Surrogate-model predictions

Crystal & Method & Remark & Result \\
\hline
Pm-3m Ba3SnO(110) on Pm-3n Nb3Au(110) & surrogate r2SCAN+rVV10 & - & work of interfacial separation 1.78 J/m^2 \\
rhombohedral SrSn$_2$As$_2$(0001) on pyrochlore Bi$_2$Ir$_2$O$_7$(111) & surrogate r2SCAN+rVV10 & - & work of interfacial separation 1.02 J/m^2 \\
orthorhombic V$_2$B$_3$(111) on monoclinic As$_2$Te$_3$(100) & surrogate r2SCAN+rVV10 & this method failed a lab check: work of separation & work of interfacial separation 1.25 J/m^2 \\
AgMg(110) deposited on Mo-terminated Mo$_3$Si(110) (A15 structure) & surrogate r2SCAN+rVV10 & this method has passed no lab check, and failed one on pairs that react & work of separation (WoS) 2.73 J/m^2 \\
cubic AuZn(111) on cubic TiC(100) & surrogate r2SCAN+rVV10 & - & work of interfacial separation 2.02 J/m^2 \\
P21/m PbTi3O7(001) on I-42d CuInS2(101) & surrogate r2SCAN+rVV10 & - & work of interfacial separation 0.62 J/m^2 \\
orthorhombic ZnSb(100) on hexagonal MgTe(11$\bar{2}$0) & surrogate r2SCAN+rVV10 & - & work of interfacial separation 0.43 J/m^2 \\
orthorhombic YCuS$_2$(001) on monoclinic YNbO$_4$(22$\bar{1}$) & surrogate r2SCAN+rVV10 & - & work of interfacial separation 0.67 J/m^2 \\
cubic InAs(111)A on α-Cr$_2$O$_3$(0001) & surrogate r2SCAN+rVV10 & - & work of interfacial separation 0.98 J/m^2 \\
cubic MgAl$_2$O$_4$(111) on palmierite-type Sr$_3$V$_2$O$_8$(0001) & surrogate r2SCAN+rVV10 & - & work of interfacial separation 2.8 J/m^2 \\
fcc Cu(111) on rock-salt PaN(111) & surrogate r2SCAN+rVV10 & - & work of interfacial separation 3.48 J/m^2 \\
Pb(111) deposited on Sr-terminated SrHfO$_3$(101) (orthorhombic perovskite structure) & surrogate r2SCAN+rVV10 & this method failed a lab check: a work of adhesion's change between two substrates & work of separation (WoS) 0.54 J/m^2 \\
cubic YPt$_3$(111) on tetragonal LaOF(100) & surrogate r2SCAN+rVV10 & this method failed a lab check: work of separation & work of interfacial separation 1.15 J/m^2 \\
hexagonal NbSe$_2$(0001) on rock-salt NdS(100) & surrogate r2SCAN+rVV10 & - & work of interfacial separation 1.28 J/m^2 \\
Pnma Nb2C(201) on I-42d CuGaS2(101) & surrogate r2SCAN+rVV10 & this method failed a lab check: work of separation & work of interfacial separation 2.28 J/m^2 \\
hexagonal TiB$_2$(10$\bar{1}$2) on A15 Cr$_3$Si(110) & surrogate r2SCAN+rVV10 & - & work of interfacial separation 5.36 J/m^2 \\
cubic ThN(111) on hexagonal TaSi$_2$(0001) & surrogate r2SCAN+rVV10 & - & work of interfacial separation 3.43 J/m^2 \\
Na(110) on TaSi2(0001) (C40 structure) & surrogate r2SCAN+rVV10 & this method has passed no lab check, and failed one on pairs that react & work of separation (WoS) 1.23 J/m^2 \\
monoclinic Pt$_3$Si(110) on cubic RbF(100) & surrogate r2SCAN+rVV10 & this method failed a lab check: work of separation & work of interfacial separation 0.47 J/m^2 \\
orthorhombic LaRh(010) on hexagonal NiSb(10$\bar{1}$0) & surrogate r2SCAN+rVV10 & - & work of interfacial separation 2.08 J/m^2 \\
CsCl-type HoHg(110) on cubic GeTe(110) & surrogate r2SCAN+rVV10 & this method failed a lab check: work of separation & work of interfacial separation 1.61 J/m^2 \\
α-BaCu$_2$S$_2$(100) on 4H SiC(10$\bar{1}$0) & surrogate r2SCAN+rVV10 & - & work of interfacial separation 2.51 J/m^2 \\
rutile RuO$_2$(110) on rock-salt NaI(100) & surrogate r2SCAN+rVV10 & this method failed a lab check: work of separation & work of interfacial separation 0.6 J/m^2 \\
P42/mnm IrO2(100) on P-3m1 PtSe2(0001) & surrogate r2SCAN+rVV10 & - & work of interfacial separation 0.69 J/m^2 \\